Estimates for ideal, clean interfaces

crystal, method, remark, ideal work of separation [J/m^2]
Ca(111) (Fm-3m)/Mo3Al2C(110) (P4132) interface, ML-r2SCAN+rVV10, -, 2.3
CaCO3(10−14) covered by CuAu(101), ML-r2SCAN+rVV10, this method failed a lab check: a work of adhesion's change between two substrates, 0.6
RhTe(10-11) (P63/mmc)/CrI3(0001) (R-3) interface, ML-r2SCAN+rVV10, this method failed a lab check: work of separation, 0.4
SrSn(001) (Cmcm)/TiGa3(001) (I4/mmm) interface, ML-r2SCAN+rVV10, -, 1.5